# Neural-network predictions for possibly hypothetical materials (not calculations)

We ran ML-r2SCAN on Cl1 K4 O12 in #204 and found that its shear modulus G is 9 GPa. We ran ML-r2SCAN+rVV10 on a-Hf0.84Al0.16O1.54N0.25 (remark: a learned potential made the glass) and found that its material density is 8.9 g/cm^3. We ran ML-r2SCAN+rVV10 on CsAlHg2As3S10 in P-1 and found that its electron effective mass m* is 1.2 mₑ. We ran ML-r2SCAN on a-Al0.78Ga0.22O1.5 (remark: a learned potential made the glass) and found that its low-frequency dielectric constant is 9.